{"compound": "Sc2ZrPt3Si4", "space_group": "P-4m2", "method": "ML-r2SCAN", "enthalpy of formation [eV atom⁻¹]": -1.03}
{"compound": "NaMgAlAs2", "space_group": "Pm", "method": "ML-r2SCAN", "enthalpy of formation [eV atom⁻¹]": -0.71}